Learned estimates of DFT results for materials that may not exist (not calculations).

We ran ML-HSE06 hybrid DFT on YDyTbK₃Te₆ [C2/m, No. 12] (remark: 4f levels left out) and found that its estimated band gap E_g is 1.97 eV.
When TlPd₆Nb [P4/mmm, No. 123] is calculated with ML-r2SCAN meta-GGA, the estimated band gap E_g is 0.00 eV.